Machine-learning estimates, not calculations

formula & theory & remark & work of separation [J m⁻²] \\
\hline
Fm$\bar{3}$m Pt (111)/Fm$\bar{3}$m Cs$_2$GeF$_6$ (111) junction & ML-r2SCAN+rVV10 & this method failed a lab check: work of separation & 0.33 \\
Pm-3m Cu3Au(111) on I4/mmm Pa(101) & ML-r2SCAN+rVV10 & - & 3.43 \\